Estimated by a model fitted to DFT

estimated r²SCAN+rVV10 run on ScNi2 (110) on Sr2NBr (10-14) (remark: this method failed a lab check: work of separation) finished: ideal work of separation = 1.58 J m⁻²
estimated r²SCAN+rVV10 run on NbGa3 (101) on cubic BN (110) (remark: this method failed a lab check: work of separation) finished: ideal work of separation = 1.53 J m⁻²
estimated r²SCAN+rVV10 run on W5Si3 (110) on CuAu3 (111) finished: ideal work of separation = 3.35 J m⁻²
estimated r²SCAN+rVV10 run on Hf2Si (101) on Ti6Ge5 (010) finished: ideal work of separation = 2.86 J m⁻²
estimated r²SCAN+rVV10 run on YCo5 (0001) on Ta2Ni (110) finished: ideal work of separation = 5.61 J m⁻²
estimated r²SCAN+rVV10 run on P63/mmc CaIn2P2(0001) on R-3m NaLuS2(0001) finished: ideal work of separation = 0.47 J m⁻²
estimated r²SCAN+rVV10 run on TiSi2 (010) (Fddd) on NiS (11-20) finished: ideal work of separation = 2.34 J m⁻²
estimated r²SCAN+rVV10 run on FeSn (10-10) on La2Si2O7 (001) (remark: this method failed a lab check: work of separation) finished: ideal work of separation = 1.06 J m⁻²
estimated r²SCAN+rVV10 run on Rh (111)/La2SiO5 (−101) (remark: this method failed a lab check: a work of adhesion's change between two substrates) finished: ideal work of separation = 1.4 J m⁻²
estimated r²SCAN+rVV10 run on Fm-3m CsF(100) on P-4m2 Ga2AsP(100) [zincblende (110)] finished: ideal work of separation = 0.23 J m⁻²
estimated r²SCAN+rVV10 run on F-43m CdTe(110) on Fdd2 Ag2O3(110) finished: ideal work of separation = 2.12 J m⁻²
estimated r²SCAN+rVV10 run on Pnma Ni2Si(001) on I23 Bi12GeO20(110) (remark: this method failed a lab check: work of separation) finished: ideal work of separation = 1.21 J m⁻²
estimated r²SCAN+rVV10 run on Ba(110) on MgB-ended MgB2(10−14) (aluminium diboride structure) (remark: this method has passed no lab check, and failed one on pairs that react) finished: ideal work of separation = 1.57 J m⁻²
estimated r²SCAN+rVV10 run on FeAs2 (101) on SrCuAs (10-10) finished: ideal work of separation = 1.25 J m⁻²
estimated r²SCAN+rVV10 run on TbZn (110) on RbH (100) (remark: this method failed a lab check: work of separation) finished: ideal work of separation = 0.77 J m⁻²
estimated r²SCAN+rVV10 run on Pnma TiSi(001) on Fm-3m LiI(111) (remark: this method failed a lab check: work of separation) finished: ideal work of separation = 0.63 J m⁻²
estimated r²SCAN+rVV10 run on TiTe2 (0001) on Bi2Te2S (0001) (remark: this method failed a lab check: work of separation) finished: ideal work of separation = 0.24 J m⁻²
estimated r²SCAN+rVV10 run on KYS2 (0001) on K2O (111) finished: ideal work of separation = 0.79 J m⁻²
estimated r²SCAN+rVV10 run on Ta2C (0001) on HoHg (100) finished: ideal work of separation = 3.39 J m⁻²
estimated r²SCAN+rVV10 run on WC (11-20) on MgCu2 (110) finished: ideal work of separation = 3.6 J m⁻²
estimated r²SCAN+rVV10 run on Ti2GaN (0001) on trigonal La2O3 (0001) (remark: this method failed a lab check: work of separation) finished: ideal work of separation = 2.24 J m⁻²
estimated r²SCAN+rVV10 run on tetragonal ZrO2 (100) on hexagonal GaN (10-10) finished: ideal work of separation = 2.13 J m⁻²
estimated r²SCAN+rVV10 run on NiB (010) on Ti2C (100) finished: ideal work of separation = 4.49 J m⁻²
estimated r²SCAN+rVV10 run on Pm-3m CuAu3(111) on P42/mnm MoO2(101) finished: ideal work of separation = 1.82 J m⁻²